formula, functional, remark, result
triclinic HfZrO4(001) [baddeleyite (001)] with a layered hexagonal MgMoN2(0001) overlayer, ML-r2SCAN+rVV10 with HSE06 band edges, -, valence band offset of MgMoN2 with respect to HfZrO4 4.9 eV
"VPt2(0001) [P6_3/mmc] with an α-Ge3N4(10-10) overlayer, coincidence cell 2", ML-r2SCAN+rVV10 with HSE06 band edges, -, valence band offset of Ge3N4 with respect to VPt2 -0.5 eV
"Pnma SrH2(100) on P3221 SiO2(10-10), fit 2", ML-r2SCAN+rVV10 with HSE06 band edges, -, valence band offset of SrH2 with respect to SiO2 3.1 eV
R-3 CaPtF6(01-12) on P63/m PrBr3(10-10), ML-r2SCAN+rVV10 with HSE06 band edges, 4f levels left out, valence band offset of CaPtF6 with respect to PrBr3 -1.7 eV
rhombohedral SrNiF6(11-20) with a chalcopyrite MgGeAs2(001) overlayer, ML-r2SCAN+rVV10 with HSE06 band edges, -, valence band offset of MgGeAs2 with respect to SrNiF6 3.0 eV
hexagonal MoTe2(0001) with a cubic TiNiSn(110) overlayer, ML-r2SCAN+rVV10 with HSE06 band edges, -, valence band offset of TiNiSn with respect to MoTe2 0.4 eV
"I41/amd ZrSiO4(100) on Fm-3m Li2S(111), fit 2", ML-r2SCAN+rVV10 with HSE06 band edges, -, valence band offset of ZrSiO4 with respect to Li2S -2.9 eV
double perovskite Ca3WO6(10-1) with a cubic NaBr(110) overlayer, ML-r2SCAN+rVV10 with HSE06 band edges, -, valence band offset of NaBr with respect to Ca3WO6 -0.2 eV
tetragonal Ba2ZnN2(001) with a cubic TiPtGe(110) overlayer, ML-r2SCAN+rVV10 with HSE06 band edges, -, valence band offset of TiPtGe with respect to Ba2ZnN2 0.4 eV
cubic SrCl2(111) with a cubic CaSe(100) overlayer, ML-r2SCAN+rVV10 with HSE06 band edges, -, valence band offset of CaSe with respect to SrCl2 2.8 eV
cubic CdSe(110) with a K2NiF4-type Ba2ZrS4(001) overlayer, ML-r2SCAN+rVV10 with HSE06 band edges, -, valence band offset of Ba2ZrS4 with respect to CdSe -0.3 eV
Fd-3m MgAl2O4(100) on I222 Ag2BaSnS4(001), ML-r2SCAN+rVV10 with HSE06 band edges, -, valence band offset of MgAl2O4 with respect to Ag2BaSnS4 -3.8 eV
cubic Cu3NbSe4(110) with a monoclinic ZnSiO3(110) overlayer, ML-r2SCAN+rVV10 with HSE06 band edges, -, valence band offset of ZnSiO3 with respect to Cu3NbSe4 -3.1 eV
rhombohedral RbLaO2(10-14) with an antifluorite Na2Te(111) overlayer, ML-r2SCAN+rVV10 with HSE06 band edges, -, valence band offset of Na2Te with respect to RbLaO2 0.8 eV
Fm-3m NaBr(100) on P3221 SiO2(10-10), ML-r2SCAN+rVV10 with HSE06 band edges, -, valence band offset of NaBr with respect to SiO2 1.9 eV
cubic BaSnO3(100) with a tetragonal KGa3(112) overlayer, ML-r2SCAN+rVV10 with HSE06 band edges, -, valence band offset of KGa3 with respect to BaSnO3 3.0 eV
R-3m Sb2Te3(0001) on Fm-3m BaS(100), ML-r2SCAN+rVV10 with HSE06 band edges, -, valence band offset of Sb2Te3 with respect to BaS 0.6 eV
R-3m CdCl2(0001) on F-43m GaAs(100), ML-r2SCAN+rVV10 with HSE06 band edges, -, valence band offset of CdCl2 with respect to GaAs -4.3 eV
"cubic RuTe2(110) with a cubic NaF(100) overlayer, coincidence cell 2", ML-r2SCAN+rVV10 with HSE06 band edges, -, valence band offset of NaF with respect to RuTe2 -3.5 eV
F-43m BN(100) on R-3c LaAlO3(11-20), ML-r2SCAN+rVV10 with HSE06 band edges, -, valence band offset of BN with respect to LaAlO3 2.0 eV
tetragonal CuInS2(110) with a rhombohedral AlF3(10-14) overlayer, ML-r2SCAN+rVV10 with HSE06 band edges, -, valence band offset of AlF3 with respect to CuInS2 -6.4 eV
cubic NaBr(100) with a cubic RbF(100) overlayer, ML-r2SCAN+rVV10 with HSE06 band edges, -, valence band offset of RbF with respect to NaBr -2.0 eV
tetragonal SrWO4(001) with a tetragonal SnO(001) overlayer, ML-r2SCAN+rVV10 with HSE06 band edges, -, valence band offset of SnO with respect to SrWO4 3.9 eV
Fm-3m Rb2PtCl6(110) on F-43m BN(110), ML-r2SCAN+rVV10 with HSE06 band edges, -, valence band offset of Rb2PtCl6 with respect to BN -0.3 eV
cubic ZrOS(100) with a double perovskite Ca3WO6(10-1) overlayer, ML-r2SCAN+rVV10 with HSE06 band edges, -, valence band offset of Ca3WO6 with respect to ZrOS -1.7 eV
P4mm BaTiO3(100) on I41/a CaWO4(001), ML-r2SCAN+rVV10 with HSE06 band edges, -, valence band offset of BaTiO3 with respect to CaWO4 2.0 eV
rhombohedral Bi2Te3(0001) with a cubic AlAs(110) overlayer, ML-r2SCAN+rVV10 with HSE06 band edges, -, valence band offset of AlAs with respect to Bi2Te3 0.0 eV
P-3m1 MgI2(01-11) on Pm-3m LaAlO3(110), ML-r2SCAN+rVV10 with HSE06 band edges, -, valence band offset of MgI2 with respect to LaAlO3 1.6 eV
monoclinic BiVO4(010) with an InSe(0001) [P6_3/mmc] overlayer, ML-r2SCAN+rVV10 with HSE06 band edges, -, valence band offset of InSe with respect to BiVO4 2.0 eV
triclinic Ca2V2O7(101) with a cubic LiCl(100) overlayer, ML-r2SCAN+rVV10 with HSE06 band edges, -, valence band offset of LiCl with respect to Ca2V2O7 0.2 eV
rhombohedral MoS2(0001) with a triclinic Ca2V2O7(100) overlayer, ML-r2SCAN+rVV10 with HSE06 band edges, -, valence band offset of Ca2V2O7 with respect to MoS2 -2.5 eV
cubic GaAs(110) with a cubic Cu3VS4(110) overlayer, ML-r2SCAN+rVV10 with HSE06 band edges, -, valence band offset of Cu3VS4 with respect to GaAs -0.5 eV